* ZnAlON (Pca21): ML-r²SCANh (remark: without LO-TO splitting) highest Γ-point phonon frequency 790 cm^-1
* amorphous Mg63Sb37 oxynitride with 14% N: ML-DFT (r2SCAN) (remark: a learned potential made the glass) energy of formation (E_form) -2.13 eV/atom
* α-FeSi₂ deposited on GaN(101̄0): ML-r²SCAN with HSE06 band edges (remark: this method failed a lab check) electron Schottky barrier 0.68 eV
* crystalline Nb₃TaN₄ on a-HfO₂, with 4.5 interfacial O atoms per nm²: ML-DFT (r2SCAN) (remark: a learned potential made the glass) W_sep (unrelaxed) 4.51 J/m^2
* V₂Np₃La₅Ba₃O₂₆ (P3̄1c): ML-DFT (r2SCAN) bulk elastic modulus 90 GPa
* P2TeO6 (R3): ML-hybrid DFT (HSE06) electronic dielectric constant 3.23
* RuAgO₄ (I4₁md): ML-DFT (r2SCAN) ΔHf -0.59 eV/atom
* SnZnLi₂Te₄ (I4̄2m), (1 0 2) surface plane: ML-DFT (r2SCAN) ionization potential 5.51 eV